Machine-learning estimates, not calculations

compound & case & functional & binding energy, neutral complex from neutral partners [eV] \\
\hline
β-Ga2O3 & single Mo atom replacing Ga with one La atom in place of a host Ga atom as its nearest neighbour & ML-predicted HSE06 & 0.09 \\